Estimated by a model fitted to DFT

Within ML-DFT-HSE06, the Be_{Hf}–Br_{O} center in m-HfO₂ (remark: shallow levels aren't counted) is found to have a (+/-) CTL below the CBM of 4.08 eV.
Within ML-estimated DFT-HSE06, Sr on Ga's site next to Zn on Ga's site in zinc-blende GaAs [F-43m] (remark: shallow levels aren't counted) is found to have a (-/2-) CTL below the CBM of 0.86 eV.
Within ML-DFT-HSE06, the Be_{Ga}–Y_{Ga} center in monoclinic Ga₂O₃ (remark: shallow levels aren't counted) is found to have a (0/-) CTL below the CBM of 2.94 eV.
The Ni_{Ga}–Zr_{Ga} center in hexagonal GaN was studied in ML-estimated DFT-HSE06 (remark: shallow levels aren't counted), where its (+/0) CTL below the CBM equals 2.71 eV.
F on O's site next to Ga on O's site in Cu2O [Pn-3m] was studied in ML-estimated DFT-HSE06 (remark: shallow levels aren't counted), where its (0/2-) CTL below the CBM equals 0.58 eV.
Within ML-DFT-HSE06, the La_{In}–Sr_{In} center in zinc-blende InP (remark: shallow levels aren't counted) is found to have a (+/-) CTL below the CBM of 1.23 eV.
The Ni_{Be}–Clᵢ center in wurtzite BeO [P6₃mc, No. 186] was studied in surrogate DFT-HSE06 (remark: shallow levels aren't counted), where its (-/2-) CTL below the CBM equals 2.64 eV.
The Cu_{Zr}–W_{Hf} center in HfZrO₄ [Pc, No. 7] (an ordered alloy) was studied in surrogate DFT-HSE06 (remark: shallow levels aren't counted), where its (3+/2+) CTL below the CBM equals 5.28 eV.
The N_{C}–Liᵢ center in 4H-SiC was studied in ML-estimated DFT-HSE06 (remark: shallow levels aren't counted), where its (2+/0) CTL below the CBM equals 0.86 eV.
Mn on Al's site next to interstitial Co in wurtzite AlN [P63mc] was studied in ML-estimated DFT-HSE06 (remark: shallow levels aren't counted), where its (3+/2+) CTL below the CBM equals 5.37 eV.
The O_{F}–Zr_{Ca} center in CaF₂ [Fm3̄m, No. 225] was studied in ML-DFT-HSE06 (remark: shallow levels aren't counted), where its (2+/+) CTL below the CBM equals 7.05 eV.
Within ML-DFT-HSE06, As on Si's site next to O on N's site in beta-Si3N4 [P63/m] (remark: shallow levels aren't counted) is found to have a (2+/0) CTL below the CBM of 4.15 eV.
Within ML-estimated DFT-HSE06, substitutional Se neighboring a vanadium interstitial in diamond cubic Si [Fd3̄m, No. 227] (remark: shallow levels aren't counted) is found to have a (+/0) CTL below the CBM of 0.17 eV.
Within ML-estimated DFT-HSE06, Na on Ge's site next to interstitial F in diamond-cubic Ge [Fd-3m] (remark: shallow levels aren't counted) is found to have a (0/2-) CTL below the CBM of 0.35 eV.
Within ML-estimated DFT-HSE06, C on Ge's site next to Mg on Ge's site in α-quartz GeO2 [P3121] (remark: shallow levels aren't counted) is found to have a (0/-) CTL below the CBM of 2.84 eV.
The Te_{O}–Feᵢ center in InGaZnO₄ [P2/m, No. 10] (an ordered alloy) was studied in ML-predicted DFT-HSE06 (remark: shallow levels aren't counted), where its (+/0) CTL below the CBM equals 0.13 eV.